formula & symmetry & method & modulus of elasticity in shear [GPa] \\
\hline
ScZrGaB & Pm & ML-r2SCAN & 75 \\
ScZrTiOs3 & P3m1 & ML-r2SCAN & 109 \\